Provenance: each value below was estimated by a machine-learned model emulating the named method, and none was calculated or measured. Some random noise has been added.

Turning to substitutional Te at the interface that Ge(100) forms with Ti (remark: an idealized interface), the ML-DFT (r2SCAN) interface segregation energy amounts to about -3.1 eV.
Entry for barium incorporated on the titanium sublattice next to silicon incorporated on the oxygen sublattice (BaTi–SiO) in anatase TiO$_{2}$ (I4$_{1}$/amd, no. 141): ML-hybrid DFT (HSE06) binding energy (positive if they attract) (between neutral defects) = 3.0 eV.
With exchange and correlation described by ML-DFT (r2SCAN), the dopant segregation energy for Sb substituting for Si located at the SiGe(110)/La₃In boundary (remark: an idealized interface) is about -1.3 eV.
With ML-hybrid DFT (HSE06), the binding energy Eb (neutral pair from neutral constituents, energy cost of separating the pair) for the Be_{Ge}–Znᵢ pair in germanium (Ge) is 1.9 eV.
Based on ML-hybrid DFT (HSE06), the association energy (energy released on pairing) for neutral defects for the Cl–Se complex (Cl_N–Se_N) in alpha-gallium nitride is estimated at about 0.2 eV.
The table lists the ML-DFT (r2SCAN) segregation energy (dopant energy at the best interface site minus that inside the semiconductor) for an interface between ScAg (relaxed from COD 1509537) and Si(110) containing Al substituting for Si (remark: an idealized interface) as about -1.0 eV.
Based on ML-DFT (r2SCAN), the relaxed adhesion energy (work per area to split the interface, minimized over which surface keeps the impurity) for ZrN(110) coated with Cr(110), with an amount of Zr equivalent to 0.12 ML at the boundary (remark: not checked against measurements) is estimated at 2.79 J m⁻².
In this work, the full dissociation energy (cost of separating the cluster into a vacancy and individual dopants, all neutral) for a vacancy with two In on neighbouring lattice sites in diamond cubic elemental silicon (Fd$\bar{3}$m) at the ML-hybrid DFT (HSE06) level is 3.91 eV.
The entry for the complex formed by platinum at the silicon position and niobium in an interstitial position in zinc-blende Si0.5Ge0.5 (ordered alloy structure) records the ML-hybrid DFT (HSE06) E_b (energy released on pairing) for neutral defects as 1.8 eV.
In this work, the relaxed work of separation (impurity left on the energetically preferred surface) for the Sb(0001)-on-Re-terminated ReB₂(0001) interface carrying an amount of N equivalent to 1.57 ML (remark: this method has passed no lab check, and failed one on pairs that react) at the ML-r2SCAN+rVV10 level is 0.65 J m⁻².
ML-hybrid DFT (HSE06) binding energy Eb (neutral pair from neutral constituents, energy cost of separating the pair) for the F(As)–Ta(i) complex in zinc-blende aluminum arsenide: 2.2 eV.
For the association energy (neutral defects, energy cost of separating the pair) of a pair made of interstitial tantalum and a substitutional gold dopant in Ge, ML-hybrid DFT (HSE06) yields 1.8 eV.
According to ML-DFT (r2SCAN), the segregation energy (final minus initial energy as the dopant leaves the semiconductor interior for the best interface site) for an interface between NiSi₂ and SiGe(110) containing an extra Cu atom between lattice sites (remark: an idealized interface) equals -0.97 eV.
Estimated association energy (neutral defects, energy cost of separating the pair) for the vacancy-arsenic pair (V_Mo–As_Mo) in 2H-molybdenum(IV) sulfide (ML-hybrid DFT (HSE06)): about 0.5 eV.
Entry for Re(0001)/TaN-terminated ε-TaN-type TaN(112̄1) with B at an areal density of 10.5 nm^-2 between film and substrate (remark: not checked against measurements): ML-DFT (r2SCAN) interfacial work of separation (both surfaces relaxed, impurity retained by the one that binds it more strongly) = 3.7 J m⁻².
This section concerns the defect in Si made by adding one C atom in an interstitial position to a monovacancy with four Sn substituted in its first shell, whose sequential binding energy (energy with which the preformed neutral cluster holds one further neutral interstitial) in ML-hybrid DFT (HSE06) is 4.13 eV.
We report the ML-DFT (r2SCAN) segregation energy per atom (most stable interface position minus a position inside the semiconductor) for a single Mo interstitial placed at the Y₀.₈Sr₀.₂O₁.₄-on-Si(100) interface (remark: an idealized interface; a learned potential made the glass) as 0.56 eV.
Result for Ga on the Si sublattice at the interface of TiNi₃ on Si(111) (remark: an idealized interface), ML-DFT (r2SCAN) level, interface segregation energy (lowest-energy interface site minus semiconductor bulk site): -0.5 eV.
